Surrogate-model predictions

We ran estimated r²SCAN+rVV10 on a Fm-3m ZrN(100)/Pm-3n Mo3Ga(100) junction and found that its interfacial work of separation is 2.98 J m-2.
When the Ag(111)–TiC(001) interface is calculated with estimated r²SCAN+rVV10 (remark: this method has passed no lab check, and failed one on pairs that react), the interfacial work of separation is 1.64 J m-2.
We ran estimated r²SCAN+rVV10 on a Pm-3m TbHg(100)/R-3m KErTe2(0001) junction (remark: this method failed a lab check: work of separation) and found that its interfacial work of separation is 0.92 J m-2.
When an I4/mmm WSi2(110)/P42/mnm IrO2(100) junction is calculated with estimated r²SCAN+rVV10, the interfacial work of separation is 3.42 J m-2.